Estimates for ideal, clean interfaces

formula & theory & remark & work of separation [J/m²] \\
\hline
C2/m ZnV2O6(201) on R-3m BaGeF6(01-12) & ML-estimated r²SCAN+rVV10 & - & 0.66 \\
Co2B (101) on an AuSn4 (010) substrate & ML-estimated r²SCAN+rVV10 & - & 2.66 \\
Ir3Si4 (100) on a FeNi (100) substrate & ML-estimated r²SCAN+rVV10 & - & 4.2 \\
cubic GaN (111)A on a cubic HfO2 (111) substrate & ML-estimated r²SCAN+rVV10 & - & 1.93 \\
tetragonal YSi2 (001) on a Si (111) substrate & ML-estimated r²SCAN+rVV10 & this method failed a lab check: work of separation & 1.97 \\
PtTe (0001) on a TeO2 (110) substrate & ML-estimated r²SCAN+rVV10 & this method failed a lab check: work of separation & 0.26 \\
Sb2Te (0001) on an Ir4Si5 (10-1) substrate & ML-estimated r²SCAN+rVV10 & - & 1.06 \\
FeRh (100) on a LaAsTe (101) substrate & ML-estimated r²SCAN+rVV10 & this method failed a lab check: work of separation & 2 \\
corundum-structured Ga2O3 (0001) covered by Ir (111) & ML-estimated r²SCAN+rVV10 & this method failed a lab check: a work of adhesion's change between two substrates & 1.21 \\
F-43m GaP(110) on P43212 Cu2S(100) & ML-estimated r²SCAN+rVV10 & - & 0.79 \\
VN (100) on a TiSi2 (010) (Cmcm) substrate & ML-estimated r²SCAN+rVV10 & - & 2.29 \\
Fm-3m KH(110) on Pmc21 InGaN2(110) [wurtzite (10-10)] & ML-estimated r²SCAN+rVV10 & - & 1.44 \\